Estimates for ideal, clean interfaces

compound, method, remark, work of separation [J/m²]
Al(001) on top of spinel-structured ZnAl2O4(001), ML-estimated r2SCAN+rVV10, this method failed a lab check: a work of adhesion's change between two substrates, 1.26
Sr2NBr(10-14) grown on Sn2S3(101), ML-estimated r2SCAN+rVV10, -, 0.51
Li2S(111) grown on B6As(0001), ML-estimated r2SCAN+rVV10, -, 0.73
Ce(001) on Nb2O5(111) (B-type pentoxide structure), ML-estimated r2SCAN+rVV10, this method failed a lab check: a work of adhesion's change between two substrates, 2.64
Ir(111) grown on Ag2GeO3(001), ML-estimated r2SCAN+rVV10, this method failed a lab check: work of separation, 2.34
P4/mbm Ta3B2(100) on Pm-3n Mo3Ga(110), ML-estimated r2SCAN+rVV10, -, 5.36
Na2Te(110) grown on LiOH(001), ML-estimated r2SCAN+rVV10, -, 0.32
NbB(111) grown on YZn(110), ML-estimated r2SCAN+rVV10, -, 3.09